Estimated by a model fitted to DFT

P6/mmm YB2(11-20) on I4/mmm ZrAl3(001); surrogate r²SCAN+rVV10; work of separation W_sep: 2.6 J/m²
I4/mcm Ta2B(001) on I-42d AgGaS2(101); surrogate r²SCAN+rVV10 (remark: this method failed a lab check: work of separation); work of separation W_sep: 3 J/m²